Machine-learning estimates, not calculations

Calculations on C migration by the vacancy mechanism in Y3Al5O12 in Ia-3d (garnet, on O's site, paired with a vacancy of O, charge 0) with ML-estimated r2SCAN yield a kinetic barrier to long-range diffusion of 1.83 eV. Calculations on one Mg atom in place of a host In atom adjacent to interstitial O in bixbyite In2O3 in Ia-3 with ML-predicted HSE06 (remark: shallow levels aren't counted) yield a +2/+1 ionization level above the VBM of 0.23 eV. With surrogate HSE06, we obtain for the Co_i-Mn_i complex in B4 ZnO (remark: shallow levels aren't counted) a thermodynamic +4/+3 level above the valence band of 0.74 eV. Calculations on a complex of a Ge_Al substitution and tungsten on the aluminum site in wurtzite AlN with ML-predicted HSE06 yield an energy lowering upon pairing, Ge_Al(-1) + W_Al(-1) → Ge_Al–W_Al(-2) of 0.6 eV. With surrogate HSE06, we obtain for a Fe atom at an interstitial site next to a Ni interstitial in cubic Sc2O3 in Ia-3 an energy released by the reaction Fe_i(0) + Ni_i(0) → Fe_i–Ni_i(0) of 0.5 eV. Calculations on the interstitial Sb atom in the +1 charge state in tetragonal ZrO2 with ML-HSE06 yield a migration enthalpy of 1.27 eV. With estimated r2SCAN, we obtain for gallium hopping via vacancies in Nb in Im-3m (bcc, on Nb's site, paired with a vacancy of Nb) a kinetic barrier to long-range diffusion of 1 eV. Calculations on the first-neighbour pair formed by Ge substituting for Ti and substitutional Cu on the Ti site in anatase (TiO2) with estimated HSE06 yield a binding energy of the complex formed via Cu_Ti(+1) + Ge_Ti(0) → Cu_Ti–Ge_Ti(+1) of 0.28 eV. Calculations on the Au-on-Si substitution next to Zn on the Si sublattice in Si-I with surrogate HSE06 yield a binding energy with pair and constituents neutral of 1.68 eV. Calculations on N on Si's site next to interstitial Be in zinc-blende SiGe (an ordered alloy) with surrogate HSE06 yield a complex binding energy for total charge -1 of 1.27 eV. With surrogate HSE06, we obtain for the nearest-neighbour configuration of Li occupying one Hf site and the La-on-Hf substitution in polar orthorhombic HfO2 an energy gain upon La_Hf(0) + Li_Hf(0) → La_Hf–Li_Hf(0) of 1.41 eV. Calculations on a complex of a N_F substitution and a Ca interstitial in fluorite CaF2 with ML-predicted HSE06 (remark: shallow levels aren't counted) yield a thermodynamic charge transition level (+4/+3) from the valence band of 1.56 eV.